Rough figures, taken from calculations and perturbed at random

At the approximate HSE06 level, Mg on Hf's site in monoclinic HfO2 (P21/c) (remark: the host may rearrange around Mg_Hf(+1)) shows a thermodynamic charge transition level (+1/0) from the valence band of 0.83 eV.